NaAlMoO8S (#5)
functional: ML-r²SCAN
electron density-of-states effective mass: 10.7 m_e

La4SrBaO8 (#44)
functional: ML-r²SCAN
electron density-of-states effective mass: 0.83 m_e

Cu3P2O8 (#2)
functional: ML-r²SCAN
electron density-of-states effective mass: 12.2 m_e

TiSn3P6O24 (#1)
functional: ML-r2SCAN+U
electron density-of-states effective mass: 16.7 m_e